Machine-learning estimates, not calculations

ML-HSE06 predicts that a complex of Se substituting for C and a vacancy on the C sublattice at nearest-neighbour separation in 4H-SiC [P63mc] (remark: shallow levels aren't counted) has a +4/+3 thermodynamic level (from VBM) of 0.52 eV.
ML-predicted HSE06 predicts that Te substituting for O immediately neighbouring substitutional Al on the Zr site in monoclinic ZrO2 [P21/c] (remark: shallow levels aren't counted) has a +3/+1 level, VBM-referenced of 1.64 eV.
ML-estimated HSE06 predicts that a complex of Ag replacing a Ge atom and Zn replacing a Ge atom in diamond-cubic Ge [Fd-3m] (remark: shallow levels aren't counted) has a -2/-3 charge-state transition energy above the VBM of 0.7 eV.
surrogate HSE06 predicts that a complex of substitutional S on the W sublattice and Ta at a W site in 2H-WS2 [P63/mmc] has a binding energy (positive if they attract) (S_W(-1) + Ta_W(-1) → S_W–Ta_W(-2)) of -0.27 eV.